a-La<sub>0.96</sub>Hf<sub>0.04</sub>O<sub>0.61</sub>N<sub>0.61</sub>
functional: ML-r2SCAN+rVV10
remark: a learned potential made the glass
Young's modulus E: 66 GPa

amorphous Sb55Ga39Zn6 oxide
functional: ML-r2SCAN+rVV10
remark: a learned potential made the glass
Young's modulus E: 100 GPa

amorphous Si82Mo18 oxide
functional: ML-r2SCAN+rVV10
remark: a learned potential made the glass
Young's modulus E: 59 GPa

a-C<sub>0.75</sub>H<sub>0.25</sub> (1.854 g/cm3)
functional: ML-r2SCAN+rVV10
remark: a learned potential made the glass
Young's modulus E: 147 GPa

a-Se<sub>74</sub>Al<sub>18</sub>Sb<sub>8</sub>
functional: ML-r2SCAN+rVV10
remark: a learned potential made the glass
Young's modulus E: 19.2 GPa

a-Te<sub>73</sub>As<sub>27</sub>
functional: ML-r2SCAN+rVV10
remark: a learned potential made the glass
Young's modulus E: 18.8 GPa

amorphous Fe53W37Zr10
functional: ML-r2SCAN
remark: a learned potential made the glass; the modulus is about 15% above a fully relaxed glass's
Young's modulus E: 153 GPa

amorphous Si51Zn20Al16Bi13 oxide
functional: ML-r2SCAN+rVV10
remark: a learned potential made the glass
Young's modulus E: 70 GPa